Estimated by a model fitted to DFT

We ran ML-estimated HSE06 on substitutional Ti on the Zr site immediately neighbouring the Li interstitial in HfZrO4 (Pc) (an ordered alloy) (remark: shallow levels aren't counted) and found that its transition level below conduction band (+2/+1) is 5.09 eV.